Surrogate-model predictions for possibly hypothetical materials

[ML-DFT (r2SCAN)] Al2MgY (P4/mmm): bulk modulus B = 67 GPa
[ML-HSE06 with spin–orbit coupling] Ga0.4375Al0.5625Sb/InSb0.625P0.375 heterojunction, strained to GaSb (001) (remark: this method failed a lab check): valence band lineup (Al0.5625Ga0.4375Sb measured from InP0.375Sb0.625) = -0.13 eV
[ML-DFT (r2SCAN)] C11H8IN3O2 (P-1): electronic dielectric constant = 3.31
[ML-r²SCAN+U] potassium magnesium phosphate (KMgPO4) (Pna2_1) (remark: without LO-TO splitting): top zone-centre optical mode = 1161 cm-1
[an ML model of a learned potential] glassy (SiO2)0.719(Al2O3)0.198(CaO)0.084: mass per unit volume = 2.43 g cm⁻³
[ML-DFT (r2SCAN)] (0 1 0) Ir2CrO6 surface (Cmmm): surface energy σ = 1.36 J/m^2
[ML-r²SCAN+U] In6V7Ti2Ba3O30 (P1): electron effective mass = 7.3 m_0
[ML-DFT (r2SCAN)] (3 0 1) Fe6MgY12 surface (Im-3): surface energy σ = 1.11 J/m^2